Estimates, from a fitted model

the cesium samarium chloride Cs3SmCl6 (ML-estimated volume per atom: 38 Å³)

B$_{3}$NbO$_{7}$ (ML-estimated volume per atom: 11.1 Å³)

CsAlSe$_{2}$ (ML-estimated volume per atom: 34 Å³)

InH5C5NCl3 (Pbca) (ML-estimated volume per atom: 15.9 Å³)

Hg$_{6}$P$_{4}$PbBr$_{6}$ (ML-estimated volume per atom: 27 Å³)

ErInNi$_{2}$ (ML-estimated volume per atom: 17.0 Å³)

Mn$_{2}$MoO$_{3}$ (ML-estimated volume per atom: 12.1 Å³)

C$_{7}$H$_{5}$BrN$_{2}$O (ML-estimated volume per atom: 12.0 Å³)

LiYb$_{0.85}$Ce$_{0.15}$Pb (ML-estimated volume per atom: 25 Å³)